amorphous Ge6As15Te36Se43 (at.%) was studied in ML-r2SCAN+D3 (remark: a learned potential made the glass), where its formation energy equals 0.02 eV/atom.
Within ML-r2SCAN meta-GGA, amorphous Al0.73Si0.27O0.87N0.51 (remark: a learned potential made the glass) is found to have a formation energy of -2.31 eV/atom.